Within ML-r2SCAN with HSE06 band edges, the H_i defect in beta-magnesium pyrovanadate (remark: further charges may be stable) is found to have a charge-state transition level (+/0) referenced to the VBM of 2.74 eV.
The P_Si defect in lanthanum oxyorthosilicate (space group Cmc21, orthorhombic) was studied in ML-DFT-HSE06 (remark: further charges may be stable), where its charge-state transition level (+/0) referenced to the VBM equals 5.03 eV.